Values estimated by a neural network for known or invented materials (not simulated directly):

Within ML-r²SCAN, LaGa(PO4)2 (P-3) is found to have a bulk modulus of 81 GPa.
Within ML-r2SCAN+U, the (010) surface of Fr3Co2F7 (C2) is found to have a surface energy of 0.24 J/m².
amorphous Al2O3-GeO2-SiO2 (molar ratio 73.9:17.4:8.7) was studied in ML-r2SCAN+rVV10 (remark: a learned potential made the glass), where its density equals 3.37 g/cm³.
Within ML-PBEsol with spin–orbit coupling, SrPtSn (P-6m2) is found to have a resistivity at 300 K of 23.9 μΩ cm.
Within ML-r2SCAN+rVV10, a fcc aluminum(110)/trigonal calcium magnesium nitride (0001) stack (remark: this method failed a lab check) is found to have a work of separation of 1.23 J/m².
Within ML-r2SCAN and r2SCAN+rVV10, BiInS3 (P21/m) is found to have a static permittivity of 34.1.
Within an ML model of a dielectric-dependent hybrid with spin–orbit coupling, Sr0.5Ca0.5HfO3/LaGa0.5In0.5O3 on K0.5Ag0.5NbO3(001) (remark: this method failed a lab check) is found to have an electron barrier from the first layer into the second of -0.62 eV.
K4Al3Si3O12Cl (P-43n) was studied in ML-r2SCAN+U (remark: without LO-TO splitting), where its top optical phonon equals 1097 cm⁻¹.